Output of a DFT surrogate for real and hypothetical materials (not calculations).

[ML-r2SCAN] BiKCl₄ [P-1]: r2SCAN-calculated ε_inf = 3.36